# Output of a DFT surrogate for real and hypothetical materials (not calculations)

1. amorphous B44Hf40Ni16 oxide: ML-r2SCAN with HSE06's shift (remark: a learned potential made the glass; this method failed a lab check) predicted E<sub>g</sub> (Tauc) 5.21 eV
2. glassy Ge<sub>0.43</sub>Si<sub>0.32</sub>Sb<sub>0.25</sub>: ML-r2SCAN with HSE06's shift (remark: a learned potential made the glass; this method failed a lab check) predicted E<sub>g</sub> (Tauc) 0.54 eV
3. glassy silicon yttrium calcium oxynitride (Y/(Si+Y+Ca) = 0.16, Ca/(Si+Y+Ca) = 0.16, N/(N+O) = 0.19): ML-r2SCAN with HSE06's shift (remark: a learned potential made the glass; this method failed a lab check) predicted E<sub>g</sub> (Tauc) 5.43 eV
4. amorphous Al71Si22Bi7 oxynitride with 46% N: ML-r2SCAN with HSE06's shift (remark: a learned potential made the glass; this method failed a lab check) predicted E<sub>g</sub> (Tauc) 4.05 eV
5. glassy Bi<sub>0.52</sub>Al<sub>0.48</sub>O<sub>1.5</sub>: ML-r2SCAN with HSE06's shift (remark: a learned potential made the glass; this method failed a lab check) predicted E<sub>g</sub> (Tauc) 3.54 eV
6. glassy zirconium hafnium oxynitride (Hf/(Zr+Hf) = 0.06, N/(N+O) = 0.9): ML-r2SCAN with HSE06's shift (remark: a learned potential made the glass; this method failed a lab check) predicted E<sub>g</sub> (Tauc) 2.64 eV
7. glassy Ta<sub>0.75</sub>B<sub>0.25</sub>O<sub>2.25</sub>: ML-r2SCAN with HSE06's shift (remark: a learned potential made the glass; this method failed a lab check) predicted E<sub>g</sub> (Tauc) 4.76 eV
8. glassy silicon aluminum oxynitride (Al/(Si+Al) = 0.08, N/(N+O) = 0.22): ML-r2SCAN with HSE06's shift (remark: a learned potential made the glass; this method failed a lab check) predicted E<sub>g</sub> (Tauc) 5.84 eV
9. glassy Nb<sub>0.84</sub>Ge<sub>0.16</sub>O<sub>2.42</sub>: ML-r2SCAN with HSE06's shift (remark: a learned potential made the glass; this method failed a lab check) predicted E<sub>g</sub> (Tauc) 4.23 eV
10. glassy Al<sub>0.95</sub>Si<sub>0.05</sub>O<sub>1.52</sub>: ML-r2SCAN with HSE06's shift (remark: a learned potential made the glass; this method failed a lab check) predicted E<sub>g</sub> (Tauc) 5.60 eV
11. glassy strontium tantalum boron aluminum oxynitride (Ta/(Sr+Ta+B+Al) = 0.25, B/(Sr+Ta+B+Al) = 0.22, Al/(Sr+Ta+B+Al) = 0.21, N/(N+O) = 0.42): ML-r2SCAN with HSE06's shift (remark: a learned potential made the glass; this method failed a lab check) predicted E<sub>g</sub> (Tauc) 3.82 eV
12. zirconium tantalum silicon oxide glass (Ta/(Zr+Ta+Si) = 0.22, Si/(Zr+Ta+Si) = 0.2): ML-r2SCAN with HSE06's shift (remark: a learned potential made the glass; this method failed a lab check) predicted E<sub>g</sub> (Tauc) 5.04 eV
13. amorphous As25In17Se58: ML-r2SCAN with HSE06's shift (remark: a learned potential made the glass; this method failed a lab check) predicted E<sub>g</sub> (Tauc) 1.47 eV
14. glassy magnesium lanthanum tellurium oxynitride (La/(Mg+La+Te) = 0.17, Te/(Mg+La+Te) = 0.16, N/(N+O) = 0.21): ML-r2SCAN with HSE06's shift (remark: a learned potential made the glass; this method failed a lab check) predicted E<sub>g</sub> (Tauc) 3.41 eV
15. glassy boron silicon oxynitride (Si/(B+Si) = 0.48, N/(N+O) = 0.11): ML-r2SCAN with HSE06's shift (remark: a learned potential made the glass; this method failed a lab check) predicted E<sub>g</sub> (Tauc) 6.17 eV
16. glassy Ga<sub>0.27</sub>P<sub>0.28</sub>Se<sub>0.45</sub>: ML-r2SCAN with HSE06's shift (remark: a learned potential made the glass; this method failed a lab check) predicted E<sub>g</sub> (Tauc) 1.77 eV
17. glassy hafnium barium oxynitride (Ba/(Hf+Ba) = 0.05, N/(N+O) = 0.5): ML-r2SCAN with HSE06's shift (remark: a learned potential made the glass; this method failed a lab check) predicted E<sub>g</sub> (Tauc) 3.19 eV
18. glassy Y<sub>0.53</sub>Ta<sub>0.47</sub>O<sub>1.97</sub>: ML-r2SCAN with HSE06's shift (remark: a learned potential made the glass; this method failed a lab check) predicted E<sub>g</sub> (Tauc) 5.00 eV
19. glassy Hf<sub>0.71</sub>Al<sub>0.17</sub>Zr<sub>0.12</sub>O<sub>1.915</sub>: ML-r2SCAN with HSE06's shift (remark: a learned potential made the glass; this method failed a lab check) predicted E<sub>g</sub> (Tauc) 5.43 eV
20. glassy In<sub>0.05</sub>Si<sub>0.12</sub>Se<sub>0.83</sub>: ML-r2SCAN with HSE06's shift (remark: a learned potential made the glass; this method failed a lab check) predicted E<sub>g</sub> (Tauc) 1.54 eV
21. glassy Ta<sub>0.46</sub>P<sub>0.32</sub>Sc<sub>0.13</sub>Ti<sub>0.09</sub>O<sub>2.325</sub>: ML-r2SCAN with HSE06's shift (remark: a learned potential made the glass; this method failed a lab check) predicted E<sub>g</sub> (Tauc) 4.61 eV
22. glassy Ge<sub>0.24</sub>Si<sub>0.06</sub>Te<sub>0.17</sub>Se<sub>0.53</sub>: ML-r2SCAN with HSE06's shift (remark: a learned potential made the glass; this method failed a lab check) predicted E<sub>g</sub> (Tauc) 1.22 eV
23. glassy Hf<sub>0.1</sub>Ge<sub>0.2</sub>Te<sub>0.24</sub>Se<sub>0.46</sub>: ML-r2SCAN with HSE06's shift (remark: a learned potential made the glass; this method failed a lab check) predicted E<sub>g</sub> (Tauc) 1.16 eV
24. glassy Si<sub>0.4</sub>Al<sub>0.35</sub>Y<sub>0.25</sub>O<sub>1.7</sub>: ML-r2SCAN with HSE06's shift (remark: a learned potential made the glass; this method failed a lab check) predicted E<sub>g</sub> (Tauc) 6.35 eV
25. amorphous Te63Ti37 oxide: ML-r2SCAN with HSE06's shift (remark: a learned potential made the glass; this method failed a lab check) predicted E<sub>g</sub> (Tauc) 3.57 eV
26. amorphous Ag39Ga32Ge29 oxide: ML-r2SCAN with HSE06's shift (remark: a learned potential made the glass; this method failed a lab check) predicted E<sub>g</sub> (Tauc) 2.72 eV
27. glassy niobium zirconium hafnium oxynitride (Zr/(Nb+Zr+Hf) = 0.33, Hf/(Nb+Zr+Hf) = 0.19, N/(N+O) = 0.5): ML-r2SCAN with HSE06's shift (remark: a learned potential made the glass; this method failed a lab check) predicted E<sub>g</sub> (Tauc) 2.90 eV
28. amorphous Si18Ge15P28Te39: ML-r2SCAN with HSE06's shift (remark: a learned potential made the glass; this method failed a lab check) predicted E<sub>g</sub> (Tauc) 0.67 eV
29. amorphous Hf86Ta14 oxynitride with 24% N: ML-r2SCAN with HSE06's shift (remark: a learned potential made the glass; this method failed a lab check) predicted E<sub>g</sub> (Tauc) 3.69 eV
30. glassy Al<sub>0.79</sub>Bi<sub>0.21</sub>O<sub>1.5</sub>: ML-r2SCAN with HSE06's shift (remark: a learned potential made the glass; this method failed a lab check) predicted E<sub>g</sub> (Tauc) 4.23 eV
31. glassy Te<sub>0.65</sub>La<sub>0.35</sub>O<sub>1.825</sub>: ML-r2SCAN with HSE06's shift (remark: a learned potential made the glass; this method failed a lab check) predicted E<sub>g</sub> (Tauc) 3.78 eV
32. amorphous Ta38K35Hf27 oxide: ML-r2SCAN with HSE06's shift (remark: a learned potential made the glass; this method failed a lab check) predicted E<sub>g</sub> (Tauc) 5.03 eV